Estimated by a model fitted to DFT

wurtzite AlN [P6_3mc, hexagonal], complex formed by a vacant Al site and the vanadium interstitial; estimated HSE; binding energy (positive if they attract) (v_Al(0) + vanadium_i(+2) → v_Al–vanadium_i(+2)): 4.62 eV